* C14H16S2O6Pb (P-1, triclinic): ML-r2SCAN+rVV10 mean electron mass 4.1 electron masses
* AgInB2Br8 (P-3, trigonal): ML-DFT (r2SCAN) mean electron mass 0.86 electron masses
* ramanite-(Rb) (RbB5O6(OH)4·2H2O): ML-r2SCAN+rVV10 mean electron mass 0.58 electron masses
* C6H3O2NCl2 (P-1): ML-r2SCAN+rVV10 mean electron mass 5.5 electron masses
* CrRb2Se5 (C2, monoclinic): ML-r2SCAN+rVV10 mean electron mass 1.48 electron masses
* BiSc2YO6 (Im-3m, cubic): ML-r2SCAN, without spin-orbit coupling, over all directions mean electron mass 0.86 electron masses
* NiTiCsH2I6 (P-1, triclinic): ML-r2SCAN+U+rVV10 mean electron mass 7.8 electron masses
* CuP4Se3Br (Cmce, orthorhombic): ML-r2SCAN+rVV10 mean electron mass 1.28 electron masses
* Be4KAs3 (P4/mmm, tetragonal): ML-DFT (r2SCAN) mean electron mass 0.39 electron masses
* BiAuSc2O6 (Imm2): ML-r2SCAN+rVV10 mean electron mass 1.15 electron masses
* Hg6Sn3Ba6Ge3As16 (P1, triclinic): ML-HSE06 + SOC mean electron mass 0.172 electron masses
* HgCaBaTe3 (C2/m, monoclinic): ML-r2SCAN+rVV10 mean electron mass 0.30 electron masses
* Cs2KSbF6 (Fm-3m): ML-DFT (r2SCAN) mean electron mass 1.72 electron masses
* alpha-LaB3O6: ML-DFT (r2SCAN) mean electron mass 17.5 electron masses
* In2CrK3O6 (Cc, monoclinic): ML-DFT (r2SCAN) mean electron mass 0.46 electron masses
* Pb(BiF3)2I2 (C2/m): ML-r2SCAN+rVV10 mean electron mass 0.58 electron masses
* As2Te2O (P-1, triclinic): ML-r2SCAN+rVV10 mean electron mass 0.37 electron masses
* RbBaNbSe4 (P21/m): ML-r2SCAN+rVV10 mean electron mass 1.45 electron masses
* VTaI6 (P43212, tetragonal): ML-r2SCAN+rVV10 mean electron mass 3.2 electron masses
* In2Na2Cs8OS7 (P1, triclinic): ML-r2SCAN+rVV10 mean electron mass 0.39 electron masses
* MgMn3O13N3 (P21/m, monoclinic): ML-r2SCAN+U mean electron mass 4.4 electron masses
* MoMgCdO4 (Imma, orthorhombic): ML-DFT (r2SCAN) mean electron mass 2.8 electron masses
* Cs2CuCdCl6 (I4/mmm): ML-r2SCAN+rVV10 mean electron mass 4.3 electron masses
* NaBSbH (R-3m, rhombohedral): ML-DFT (r2SCAN) mean electron mass 0.41 electron masses